{"compound": "molybdenum-nickel-boron-carbon amorphous alloy (64 at.% Mo, 12 at.% Ni, 7 at.% B and 17 at.% C)", "method": "ML-r2SCAN meta-GGA", "remark": "a learned potential made the glass", "density [g/cm³]": 9.2}
{"compound": "K6Sn4Se7S4", "space_group": "No. 9", "system": "(20-3) face", "method": "an ML model of the study of adsorption in HSE06 (starting from r²SCAN+rVV10's structures)", "adsorption energy of S by HSE06 [eV]": 0.3}